Machine-learning estimates, not calculations

Within ML-HSE, Ti on Si's site next to interstitial C in 4H-SiC in P63mc is found to have an Eb (> 0 is attractive) for Ti_Si⁰ + Cᵢ²⁺ ⇌ (Ti_Si-Cᵢ)²⁺ of 0.91 eV.

Within ML-estimated HSE, a complex of a substitutional chromium impurity and cobalt in an interstitial position in Si-I is found to have an Eb (> 0 is attractive) for neutral pair from neutral constituents of 0.41 eV.

Within ML-HSE, a vacancy of O next to interstitial Co in alpha-Al2O3 in R-3c is found to have an Eb (> 0 is attractive) for Vac_O⁰ + Coᵢ⁰ ⇌ (Vac_O-Coᵢ)⁰ of 1.89 eV.

Mn on Hf's site next to interstitial K in monoclinic HfO2 in P21/c was studied in ML-estimated HSE, where its Eb (> 0 is attractive) for Mn_Hf⁰ + Kᵢ⁺ ⇌ (Mn_Hf-Kᵢ)⁺ equals 0.46 eV.

A complex of hydrogen in an interstitial position and sodium in an interstitial position in quartz (O₂Si) in P3₂21, No. 154 was studied in ML-predicted HSE, where its Eb (> 0 is attractive) for neutral pair from neutral constituents equals 4.47 eV.

A complex of an arsenic substitutional on nitrogen and fluorine in an interstitial position in wurtzite GaN was studied in estimated HSE, where its Eb (> 0 is attractive) for Fermi level at the conduction band minimum equals 0.16 eV.